Estimated by a model fitted to DFT

[ML-r2SCAN] Si (Fd-3m), interstitial Pd diffusion, diamond-cubic, charge +2: migration barrier = 0.64 eV
[ML-estimated HSE06] monoclinic HfO2, La on Hf's site next to interstitial O (remark: shallow levels aren't counted): -1/-3 level relative to the VBM = 2.69 eV
[surrogate HSE06] corundum (Al2O3), Be on Al's site next to interstitial Ni: complex binding energy for total charge +2 = 1.91 eV
[surrogate HSE06] 4H-SiC, nearest-neighbor pair of a Cl_i interstitial and Ag in place of one Si atom (remark: shallow levels aren't counted): E(-1/-2) − E_VBM = 1.95 eV
[surrogate HSE06] wurtzite GaN, As_Ga-Fe_Ga complex: stabilization energy of the pair in As_Ga(+1) + Fe_Ga(0) → As_Ga–Fe_Ga(+1) = 0.86 eV
[ML-predicted HSE06] Hf0.5Zr0.5O2 in hafnia's polar orthorhombic form, with Hf and Zr in alternate (001) planes, La occupying one Hf site as a nearest neighbour of the Sb_Zr substitutional defect (remark: shallow levels aren't counted): location of ε(-2/-3) above the valence band edge = 5.42 eV
[ML-estimated HSE06] beta-Si3N4, interstitial sodium paired with an oxygen interstitial: neutral binding energy = 4.04 eV
[ML-estimated r2SCAN] ZrO2 (P42/nmc), Cl on the O site paired with a O vacancy with charge +3, tetragonal: kinetic barrier to long-range diffusion = 1.4 eV
[surrogate HSE06] quartz (SiO2) (P3221), B at a site normally held by Si with a vacancy on the Si sublattice as its nearest neighbour (remark: shallow levels aren't counted): location of ε(0/-1) above the valence band edge = 2.63 eV